Estimates, from a fitted model

compound | ML-estimated band gap [eV]
tetragonal Ba2CdTe0.9Mo0.1O6 [I4/m, no. 87] is 3.3
Cs1.9Na0.1In2SiO6 is 3.8
CdNdCsSe3 is 2.5
tetragonal DyV2CeO8 [I4_1/amd, no. 141] is 2.4
HgCaO2 is 3.6
Na0.5Rb0.5AsSe2 is 1.8
NaSnAuS3 is 2.2
CuCSO is 2.9